Surrogate-model predictions

4H-SiC, silver substituting for carbon paired with a N_C substitution
functional: ML-estimated HSE06
remark: shallow levels aren't counted
+2/+1 thermodynamic level (from VBM): 0.48 eV

sapphire (Al₂O₃), vanadium in an interstitial position adjacent to beryllium replacing aluminum
functional: surrogate HSE06 hybrid DFT
E_bind (Be_{Al}⁻ + vanadiumᵢ⁰ ⇌ (Be_{Al}–vanadiumᵢ)⁻, energy cost of separating the pair): 0.6 eV

monoclinic HfO2 (P21/c), one Sr atom in place of a host Hf atom in the first coordination shell of Mn occupying one Hf site
functional: ML-HSE06
defect-pair binding energy for Mn_Hf(0) + Sr_Hf(0) → Mn_Hf–Sr_Hf(0): 1.06 eV